Machine-learning estimates, not calculations

diamond cubic Si (Fd-3m), Pd on Si's site next to interstitial Na | surrogate HSE (remark: shallow levels aren't counted) | (-/0) CTL below the CBM: 0.2 eV